Calculated results with some random noise added

approximate r2SCAN meta-GGA gives P hopping between interstitial positions in monoclinic hafnium(IV) oxide (singly negative) an Em in the (1 0 0) plane of 2.02 eV.

approximate HSE06 hybrid DFT predicts that a pair made of Mn substituting for Ga and Ca substituting for Ga in wurtzite gallium mononitride has an E(+/0) - E_VBM of 0.81 eV.

approximate HSE06 hybrid DFT predicts that Ga on Al's site next to Hf on Al's site in α-Al2O3 [R-3c] has an E(+/-) - E_VBM of 6.21 eV.

approximate HSE06 hybrid DFT gives C on O's site next to a vacancy of O in monoclinic ZrO2 [P21/c] a pairing energy (positive means attraction) for (C_O–v_O)⁻ formed from C_O²⁻ + v_O⁺ of 0.93 eV.

approximate HSE06 hybrid DFT gives a pair made of interstitial Li and a substitutional Sn impurity in elemental silicon-I a pairing energy (positive means attraction) for (Sn_Si–Li_i)⁺ formed from Sn_Si⁰ + Li_i⁺ of 0.24 eV.